MnGe2 (#62), (102) surface plane by ML-r²SCAN => adsorption energy of CO by r2SCAN -1.05 eV
Cu3Au (111)/1L MoSSe (S side down) by ML-r2SCAN+rVV10 with HSE06 band edges (remark: this method failed a lab check) => electron barrier 0.39 eV
LiYMgMoN4 (Pna21) by ML-r²SCAN => static dielectric constant 11.9
LaPd3–Ga2AsSb (110) interface by ML-r2SCAN with HSE06 band edges (remark: this method failed a lab check) => electron barrier 0.16 eV
Ba2HfNi9 (#166) by ML-HSE06 => predicted band gap 0.00 eV
Zn3Ta/Al2O3 by ML-r²SCAN (remark: a learned potential made the glass; this method failed a lab check) => effective work function 3.89 eV
Sr3Al2N4 (#52), (001) surface plane by ML-r²SCAN => ionization potential 2.19 eV
Ta2O5 (100) (C2/c) covered by AuSn (10-10) (P63/mmc) by ML-r2SCAN+rVV10 with HSE06 band edges (remark: this method failed a lab check) => electron barrier 0.27 eV